Estimates, from a fitted model

For each compound: ML-estimated longitudinal sound velocity [m/s]; ML-estimated formation enthalpy per atom [eV/atom]; ML-estimated total thermal conductivity [W/(m K)]; ML-estimated highest phonon frequency [cm⁻¹]
Mg2GeS4: 5727 -1.2 2.12 440
FeVZr: 5287 -0.20 11.5 300
CeAgCdAs2: 3900 -0.74 1.40 202
Ag4CdSO6: 3800 -0.9 0.91 999
Sr2CdSb2 [P63/mmc]: 3500 -0.9 1.00 165
TeO: 3300 -0.8 4.32 530
KCrP4O12: 5424 -2.5 2.74 1269
Nb0.98Ti0.02FeSb [F-43m]: 5700 -0.33 12.4 276
K8Zn15.2Cu2.8Sb28: 3400 -0.27 1.90 217
Zn4Rb5Si3Ge2As11: 3600 -0.42 1.33 411
Hf3K4Sb4As2Se19: 2800 -0.8 0.56 276
CoFe2TbCa2O7: 6538 -2.6 2.98 668
Cu2.93Ag0.07SbSe4: 3900 -0.22 2.33 219
ZnCa2Sb2: 4100 -0.9 1.44 226
Dy3Se: 3500 -1.0 5.6 166
PdLu3: 3000 -0.54 2.37 153
Be6Sr6GeO14: 6394 -3.1 2.31 1001
LuSiCl7: 2900 -1.9 1.19 539
VMn11Pr: 5125 -0.08 3.75 343
Rb3Hg4S19Sb9: 2800 -0.45 0.66 349
TbSbPt: 4100 -1.3 3.00 160
Sr3Cr2Si3O12: 7316 -3.1 3.70 952
Sn8Ni4Sb4: 4100 -0.22 36.5 203
Sm2Sb4Se6S3: 3300 -0.9 0.75 267